Ba2ScErO5 (space group Imma) was studied in ML-DFT-r2SCAN, where its electron mass (along c) equals 0.65 m_e. Within ML-r²SCAN+rVV10, Re2Li2C3N3 (space group #161) is found to have a size of the spin polarisation at Fermi level of 14.0 %. Li3TaO4 (lithium tantalum oxide) (space group #217) was studied in ML-DFT-r2SCAN, where its strongest infrared line equals 402 cm-1. Pt3Pd4Ag2Co2Sr3 (space group #164) was studied in ML-DFT-r2SCAN, where its interband ε2 (2 eV) equals 18.5. Within ML-r²SCAN+U+rVV10 shifted to the HSE06 gap, TlBePdCl6 (thallium beryllium palladium chloride) (space group #1) is found to have a direct absorption at 589 nm of 10.8 per μm. Within ML-DFT-r2SCAN, ZnNiGe (zinc nickel germanide) (space group #62) (remark: probably metallic, and in good metals electrons carry most of the heat) is found to have a minimum lattice thermal conductivity of 0.91 W/(m K). Within ML-DFT-r2SCAN, ScCuC (scandium copper carbide) (space group #2) is found to have a reflectance (550 nm) of 45.6 %. Co2Nb4O15 (cobalt niobium oxide) (space group #15) was studied in ML-DFT-r2SCAN, where its largest atomic moment equals 1.78 μB.